Estimated by a model fitted to DFT

[ML-estimated HSE06] α-quartz SiO2 (P3221), interstitial Li paired with an extra, interstitial O atom (remark: shallow levels aren't counted): transition level below conduction band (0/-1) = 4.6 eV
[ML-HSE06] zinc-blende SiC, B_Si-Be_Si pair (remark: shallow levels aren't counted): energy of the -1/-2 transition below the conduction band bottom = 1.05 eV